Surrogate-model predictions (not simulated directly).

crystal & symmetry & system & method & remark & result \\
\hline
Li2BeSiSe4 & I-4, no. 82 & - & ML-r2SCAN, without spin-orbit coupling, over all directions & - & electron effective mass 0.58 m₀ \\
GdNb7O19 & P-6c2, no. 188 & - & ML-HSE06 & - & ε_inf 5.10 \\
Cs2LiVTe4 & Fddd, no. 70 & - & ML-HSE06 & - & estimated band gap 1.37 eV \\
Hf8Mn12IrRh3 & Cmmm, no. 65 & - & ML-r2SCAN & - & intraband plasma frequency 1.97 eV \\
C10H7Br2NO2 & P-1, no. 2 & - & ML-r2SCAN+rVV10 & - & bulk modulus 13.8 GPa \\
CoGaGe2(10-13) surface & P-3m1, no. 164 & - & ML-r2SCAN & - & workfunction 4.52 eV \\
CdNi2P2O8 & R-3 & (0001) surface, from the bulk band edges & ML-r2SCAN+U & - & VBM depth below vacuum 6.48 eV \\
CsPrSiS4 & P2_12_12_1, no. 19 & Pr_Cs & ML-DD-RSH-CAM & further charges may be stable; 4f levels left out & (-/0) thermodynamic transition level above the valence band edge 4.20 eV \\
Fm-3m rubidium fluoride (100)/R-3m cadmium chloride (0001) junction & - & - & ML-r2SCAN+rVV10 with HSE06 band edges & - & valence band discontinuity ΔE_v (positive if higher in RbF) 1.47 eV \\
a-SiCOH (atomic ratio Si:C:O:H = 56:31:6:7, mass density 1.990 g cm⁻³) & - & - & ML-r2SCAN+rVV10 & a learned potential made the glass & energy of formation 0.05 eV per atom \\
Yb2Ga7Ge8Pd4 & P-3m1 & - & ML-r2SCAN & - & intraband plasma frequency 3.14 eV \\
Ni2RhPt & I-4m2, no. 119 & - & ML-r2SCAN & - & average linear thermal expansivity at T = 300 K 10.5 ppm/K \\